Estimates for ideal, clean interfaces

Crystal & Method & Remark & Result \\
\hline
Ta(110) [Im$\bar{3}$m]/Zr$_{2}$Ni(211) [I4/mcm] interface & ML-predicted r2SCAN+rVV10 & - & interface separation energy 4.2 J/m^2 \\
Rh(100) [Fm$\bar{3}$m]/Mo$_{2}$B(001) [I4/mcm] interface & ML-predicted r2SCAN+rVV10 & - & interface separation energy 6.2 J/m^2 \\
R-3m Bi(01-12) on R-3m Sb(0001) & ML-predicted r2SCAN+rVV10 & - & interface separation energy 0.4 J/m^2 \\
P63/mmc Co(0001) on R-3m Y2C(0001) & ML-predicted r2SCAN+rVV10 & - & interface separation energy 3.4 J/m^2 \\
SrPd$_{5}$(10$\bar{1}$0) [P6/mmm]/Cu$_{3}$Sn(021) [Pmmn] interface & ML-predicted r2SCAN+rVV10 & - & interface separation energy 3.1 J/m^2 \\
InGaAs$_{2}$(001) [P$\bar{4}$m2] [zincblende (100)]/ZnSe(110) [F$\bar{4}$3m] interface & ML-predicted r2SCAN+rVV10 & - & interface separation energy 0.5 J/m^2 \\
TiGe$_{2}$(010) [Fddd]/Ba$_{3}$V$_{2}$O$_{8}$(0001) [R$\bar{3}$m] interface & ML-predicted r2SCAN+rVV10 & this method failed a lab check: work of separation & interface separation energy 0.4 J/m^2 \\
La$_{2}$O$_{2}$S(0001) [P$\bar{3}$m1]/InP(111)B [F$\bar{4}$3m] interface & ML-predicted r2SCAN+rVV10 & - & interface separation energy 0.9 J/m^2 \\
Cu$_{3}$Sn(100) [Pmmn]/ScPd$_{3}$(111) [Pm$\bar{3}$m] interface & ML-predicted r2SCAN+rVV10 & - & interface separation energy 3.3 J/m^2 \\
CdZnTe$_{2}$(112) [P$\bar{4}$m2] [zincblende (110)]/RbErS$_{2}$(10$\bar{1}$4) [R$\bar{3}$m] interface & ML-predicted r2SCAN+rVV10 & - & interface separation energy 0.4 J/m^2 \\
Ce(001)/Na$_{2}$O(111) interface & ML-predicted r2SCAN+rVV10 & this method failed a lab check: a work of adhesion's change between two substrates & work of interfacial separation per unit area 0.9 J/m^2 \\
Hf$_{2}$S(0001) [P6$_{3}$/mmc]/AgGaTe$_{2}$(110) [I$\bar{4}$2d] interface & ML-predicted r2SCAN+rVV10 & this method failed a lab check: work of separation & interface separation energy 2.4 J/m^2 \\
IrF$_{3}$(10$\bar{1}$4) [R$\bar{3}$c]/ThS$_{2}$(011) [Pnma] interface & ML-predicted r2SCAN+rVV10 & - & interface separation energy 2.9 J/m^2 \\
NbRh$_{3}$(100) [Pm$\bar{3}$m]/Ta$_{2}$N(0001) [P$\bar{3}$1m] interface & ML-predicted r2SCAN+rVV10 & - & interface separation energy 6.3 J/m^2 \\
ZrAl$_{3}$(001) [I4/mmm]/WB(001) [I4$_{1}$/amd] interface & ML-predicted r2SCAN+rVV10 & - & interface separation energy 3.6 J/m^2 \\
Y$_{3}$Ge$_{4}$(001) [Cmcm]/Ag(100) [Fm$\bar{3}$m] interface & ML-predicted r2SCAN+rVV10 & - & interface separation energy 1.6 J/m^2 \\
YGa$_{2}$(11$\bar{2}$0) [P6/mmm]/UO$_{3}$(110) [Pm$\bar{3}$m] interface & ML-predicted r2SCAN+rVV10 & this method failed a lab check: work of separation & interface separation energy 1.9 J/m^2 \\
NiSi(001) [Pnma]/VTc(110) [Pm$\bar{3}$m] interface & ML-predicted r2SCAN+rVV10 & - & interface separation energy 4.2 J/m^2 \\
Au(001)/rutile-structured GeO$_{2}$(101) interface & ML-predicted r2SCAN+rVV10 & this method failed a lab check: a work of adhesion's change between two substrates & work of interfacial separation per unit area 0.9 J/m^2 \\
P63/mmc MnSb(10-11) on I4/mmm MoSi2(101) & ML-predicted r2SCAN+rVV10 & - & interface separation energy 2.3 J/m^2 \\
Nb(100) [Im$\bar{3}$m]/Nb$_{3}$Al$_{2}$C(100) [P4$_{1}$32] interface & ML-predicted r2SCAN+rVV10 & - & interface separation energy 4.6 J/m^2 \\
Pd(100) [Fm$\bar{3}$m]/Re(0001) [P6$_{3}$/mmc] interface & ML-predicted r2SCAN+rVV10 & - & interface separation energy 4.8 J/m^2 \\
Zr$_{2}$InN(0001) [P6$_{3}$/mmc]/TbMg(100) [Pm$\bar{3}$m] interface & ML-predicted r2SCAN+rVV10 & - & interface separation energy 2.8 J/m^2 \\
AgCoO$_{2}$(10$\bar{1}$0) [P6$_{3}$/mmc]/MnO$_{2}$(110) [P4$_{2}$/mnm] interface & ML-predicted r2SCAN+rVV10 & - & interface separation energy 0.9 J/m^2 \\
CuTe(001) [Pmmn]/Y$_{4}$C$_{5}$(100) [Pbam] interface & ML-predicted r2SCAN+rVV10 & - & interface separation energy 1.1 J/m^2 \\
Co(0001)/ScN(001) interface & ML-predicted r2SCAN+rVV10 & this method failed its lab check & work of interfacial separation per unit area 1.9 J/m^2 \\
VTc(110) [Pm$\bar{3}$m]/LiO(0001) [P6$_{3}$/mmc] interface & ML-predicted r2SCAN+rVV10 & this method failed a lab check: work of separation & interface separation energy 0.9 J/m^2 \\
P63/mmc Co(0001) on P-3m1 Hf2N2S(01-11) & ML-predicted r2SCAN+rVV10 & this method failed a lab check: work of separation & interface separation energy 2.1 J/m^2 \\
W$_{5}$Si$_{3}$(110) [I4/mcm]/CaSO$_{4}$(001) [Cmcm] interface & ML-predicted r2SCAN+rVV10 & this method failed a lab check: work of separation & interface separation energy 0.7 J/m^2 \\
Hf(0001) [P6$_{3}$/mmc]/TiSb$_{2}$(101) [I4/mcm] interface & ML-predicted r2SCAN+rVV10 & - & interface separation energy 3.1 J/m^2 \\
TiC(100) [Fm$\bar{3}$m]/Mg(10$\bar{1}$1) [P6$_{3}$/mmc] interface & ML-predicted r2SCAN+rVV10 & - & interface separation energy 2.1 J/m^2 \\
YbIn(110) [Pm$\bar{3}$m]/BaMoO$_{4}$(101) [I4$_{1}$/a] interface & ML-predicted r2SCAN+rVV10 & this method failed a lab check: work of separation & interface separation energy 1.1 J/m^2 \\